# ML estimates

## intermetallic YMnAl<sub>3</sub>(010) (space group Pnma)
ML-r2SCAN results
vacuum work function: 3.9 eV